MgHfRuPt in F-43m, #216 | ML-r2SCAN meta-GGA | G-modulus: 88 GPa
Zr5Ge2Sb in I4/mcm, #140 | ML-r2SCAN meta-GGA | G-modulus: 72 GPa